{"formula": "Lu6Al5Co15Se4", "sg": "R-3m", "xc": "ML-DFT-r2SCAN", "estimated bandgap energy [eV]": 0.00}
{"formula": "Bi(0001) on LiTaO3(10−10) (lithium niobate structure)", "xc": "ML-r²SCAN+rVV10", "remark": "this method failed a lab check", "interface separation energy [J m-2]": 0.30}
{"formula": "FrIn3 intermetallic", "sg": "I-4m2", "xc": "ML-DFT-r2SCAN", "valence-band hole effective mass [m0]": 0.251}
{"formula": "AgMg(110) bonded to CaSnO3(001)", "xc": "ML-r²SCAN+rVV10", "remark": "this method failed a lab check", "interface separation energy [J m-2]": 1.88}
{"formula": "Sr5Pt2In intermetallic", "sg": "I4/mcm", "xc": "ML-DFT-r2SCAN", "compression modulus [GPa]": 32.8}
{"formula": "Sc2MgS4", "sg": "Pnma", "xc": "ML-DFT-HSE06", "estimated bandgap energy [eV]": 2.77}
{"formula": "P42/mnm SnO2(101) on P-3m1 PtS2(0001)", "xc": "ML-r²SCAN+rVV10 with HSE06 band edges", "valence band step from PtS2 to SnO2 [eV]": -2.18}
{"formula": "PdSe2Cl", "sg": "P2_1/c", "xc": "ML-r²SCAN+rVV10", "CBM effective mass [m0]": 0.98}
{"formula": "holmium cobalt boride (Ho2Co7B3)", "sg": "P6/mmm", "xc": "ML-DFT-r2SCAN", "remark": "4f levels left out", "estimated bandgap energy [eV]": 0.00}
{"formula": "ML BiOBr/In(101)", "xc": "ML-r²SCAN+rVV10", "Wad (unrelaxed) [J m-2]": 0.31}
{"formula": "β-Al0.75In0.25GaO3/β-Al0.25In0.5Ga1.25O3 on β-Ga2O3(001)", "xc": "an ML model of a dielectric-dependent hybrid with spin–orbit coupling", "remark": "this method failed a lab check", "valence band step from β-Al0.25In0.5Ga1.25O3 to β-Al0.75In0.25GaO3 [eV]": -0.22}
{"formula": "amorphous Zr66Si18Ti16 oxide", "xc": "ML-DFT-r2SCAN", "remark": "a learned potential made the glass", "zero-frequency dielectric constant": 19.1}
{"formula": "PbZr0.25Ti0.75O3/Ba0.5Ca0.5Hf0.75Ti0.25O3 heterojunction (substrate: Ba0.5Sr0.5TiO3(001))", "xc": "an ML model of a dielectric-dependent hybrid with spin–orbit coupling", "remark": "this method failed a lab check", "valence band step from Ba0.5Ca0.5Hf0.75Ti0.25O3 to PbZr0.25Ti0.75O3 [eV]": 1.36}
{"formula": "Si0.59B0.29Al0.12O1.795 glass", "xc": "ML-r²SCAN with HSE06's shift", "remark": "a learned potential made the glass; this method failed a lab check", "estimated Tauc gap energy ET [eV]": 7.63}
{"formula": "magnesium cadmium vanadium oxide (Mg2CdV2O8)", "sg": "Cmce", "case": "(001)-oriented surface, from the bulk band edges", "xc": "ML-DFT-HSE06", "ionization potential (IP) [eV]": 8.18}
{"formula": "NbO2F", "sg": "Imma", "xc": "ML-DFT-r2SCAN", "CBM effective mass [m0]": 0.54}